Estimates, from a fitted model

For each compound: ML-estimated energy gap [electron volts]; ML-estimated thermal expansion coefficient α [10⁻⁶/K]; ML-estimated static dielectric constant
CuSb2H12I2N2O8 = 2.29, 21.3, 6.7
Li3InGe2Se7 = 2.26, 12.3, 10
Cu0.7Al0.9Se2.3 = 1.34, 11.8, 11
Cs3KAuCl7 = 1.99, 39.4, 5.8
K0.92Rb0.08TlCl4 = 3.37, 34.4, 7.3
RbAgS2 = 1.88, 27.8, 9
Nd3Bi6WBr3O15 = 2.57, 13.2, 29
LiGaSnS4 = 2.99, 10.8, 8
Ag2Sr0.92Ba0.08SnO4 = 2.28, 11.1, 13
YbMg3As3 = 0.98, 12.0, 19
BaSrMgSb2 = 0.98, 15.2, 15
Sm(HS)3 = 3.22, 16.7, 12
La2Zr1.63Ce0.37O7 = 4.03, 8.5, 27
HoSeBO2 = 3.38, 9.2, 9
Ba4PrIn3O10 = 3.43, 10.8, 21
monoclinic Cu2Ge3N4H5SCl [C2/c] = 2.61, 13.8, 7.4
BaHgS1.98O0.02 = 1.94, 14.2, 17
Ba4GeP0.15As3.85 = 0.88, 14.7, 17
rhombohedral NaYSe2 [R-3m] = 3.23, 17.5, 12
Gd3Al2Cr3O12 = 3.60, 7.4, 14
CsGdSe2 = 3.07, 16.2, 12
ZnSn0.99Si0.01Sb2 = 0.35, 7.7, 17
La0.7Y0.3SF = 2.67, 13.5, 17
GaIn2Te2ICl4 = 2.34, 21.3, 9
Yb(GeO2)2 = 2.48, 10.0, 13
Zn0.8Cd2.2P2 = 0.87, 14.0, 21
LiIn0.87Sc0.13O2 = 4.24, 16.1, 17
Gd(LiS)3 = 3.47, 17.8, 13
AgH4C2O2N3 = 4.10, 28.1, 5.2
monoclinic Al2SiAg2O6 [Cc] = 3.65, 6.4, 7.4
Fe4K2O7 = 1.77, 12.3, 12
S0.9O0.1 = 2.67, 27.9, 5.6